crystal & method & unrelaxed work of separation [J/m²] \\
\hline
WSSe monolayer (S side down)/Mg(10$\bar{1}$0) & ML-r²SCAN+rVV10 & 0.56 \\
MoTe$_{2}$ monolayer/NbC(100) & ML-r²SCAN+rVV10 & 0.74 \\
GeS monolayer/Rh(110) & ML-r²SCAN+rVV10 & 4.39 \\
monolayer ZrS3 on ZrSiTe & ML-r²SCAN+rVV10 & 0.28 \\